Output of a DFT surrogate for real and hypothetical materials.

an ML model of the study of a defect (r²SCAN, against HSE06's band edges) run on HfSiO4 (I41/a), interstitial Rb (remark: further charges may be stable) finished: defect formation energy E_f (EF at midgap, most favorable chemical potentials) = 8.59 eV
ML-r²SCAN with HSE06 band edges run on Hg2P3Cl (C2/c), S on Cl's site, in the growth that favours it most (remark: further charges may be stable) finished: formation energy (EF = Eg/2) = 0.68 eV